Estimates, from a fitted model

For each compound: ML-estimated band gap [electron-volts]; ML-estimated Debye temperature [K]; ML-estimated average volume per atom [Å³]
PrPt3S4: 0.90 249 18.94
Al2GePbSe6: 2.03 198 25.8
CsK(PSe4)2: 2.29 146 30.8
KMo2O6: 2.14 294 15.24
Ba1.84Sr0.16ZnSe3: 2.65 210 29.5
Sc3Si6P11: 0.97 462 18.94
BaHgSiSe4: 2.71 173 28.9
Ni(GaN)3 (P21): 1.78 513 11.56
HgIn4P4S: 1.11 251 25.2
Mn0.9Ca0.1O: 3.67 502 11.45
FeBr1.2Cl0.8: 3.69 181 24.2
AgAsS3: 2.04 183 21.7
BaAgSe2: 1.28 191 27.7
Cs2Ag2SnS4: 2.79 162 29.3
Ni3V0.1P1.9O8: 3.98 565 10.63
Rb2.9Cs0.1Ga3Sn7S20: 2.66 216 26.3
CeCuTeSe: 1.09 212 24.7
Na2.5Li0.5As7: 1.49 214 25.2
RbRuS2: 0.88 207 24.8
Lu2CdTe4 (Fd-3m): 1.16 158 33.0
Ge0.2Cd0.8S: 2.33 240 22.2
CsGeCl5: 4.67 138 31.9
La3HoTe6: 0.57 198 32.5
Rb0.1Cs0.9Sb2S4: 2.02 173 28.7
KTe2H0.15O5.85: 1.99 336 14.63
Li2.85PAu0.15: 1.61 488 15.13
Sn0.92In0.08S: 1.09 218 24.8
Zn2SeTe: 2.23 249 25.2
Eu0.5Ba0.5Cd2As2: 0.67 218 26.1
Gd2Ti2Se2O5: 1.17 347 15.88
C30H38Br2O2S2: 2.47 255 10.08
Cd8Cu6As5S5Br7: 1.69 184 23.9